None of the values below was calculated or measured; each is a machine-learned estimate of what the named method would yield. Some random noise has been added.

The ML-estimated HSE functional places the association energy (positive = bound) for neutral pair from neutral constituents for the (Bi_{O} + S_{i}) complex in cubic Y2O3 (Ia-3) at 2.3 eV.
For a vacancy of In next to Fe on Ga's site in CuAu-I ordered InGaAs2 (P-4m2, an ordered alloy), we find the ML-estimated HSE binding energy (neutral pair from neutral constituents, positive means attraction) to be 0.29 eV.
With ML-estimated HSE, the binding energy (positive if they attract) (between neutral defects) for H on O's site next to interstitial Ag in rutile GeO2 (P42/mnm) is 3.5 eV.
When the zinc-sulfur pair (Zn_i–S_Sb) in gallium(III) antimonide (GaSb) is treated with ML-estimated HSE, the association energy (neutral defects, energy cost of separating the pair) is about 1.2 eV.
Modelling the titanium adatom adjacent to one zirconium atom adsorbed on the sheet in 1L molybdenum diselenide with ML-estimated HSE, one finds that the pair binding strength (energy by which the neutral pair lies below its separate neutral constituents) is 1.93 eV.
Q: What is the ML-estimated HSE pairing energy (positive means attraction) for neutral pair from neutral constituents for a complex of C replacing Si and the Co interstitial in zircon-type hafnium silicate? A: about 1.7 eV.
Estimated pairing energy (neutral defects, isolated defects minus complex) for a vacancy–Co defect pair (Va_Ga–Co_i) in wurtzite gallium mononitride (P63mc, #186) (ML-estimated HSE): 7.6 eV.
As for nitrogen occupying one S site adjacent to the vanadium-on-W substitution in 1L tungsten disulfide, the complex binding energy (sum of the two neutral formation energies minus that of the neutral pair) with ML-estimated HSE comes out at about 1.3 eV.
For the E_b (positive if bound) for neutral pair from neutral constituents for a nearest-neighbor Au(i)–Cu(Ga) pair in 3C-GaP, the ML-estimated HSE value is about 1.4 eV.
The ML-estimated HSE value of the binding energy (neutral defects, > 0 is attractive) for the complex formed by a Be atom occupying a Cu lattice site and an As atom occupying an O lattice site in Cu$_2$O (red copper oxide) (Pn$\bar{3}$m, No. 224) is 0.9 eV.
This section concerns the complex formed by a Co-on-B substitution and an Ag-on-B substitution (Co_B–Ag_B) in boron nitride (F-43m), whose pairing energy (neutral pair from neutral constituents, energy released on pairing) in ML-estimated HSE is about 1.1 eV.
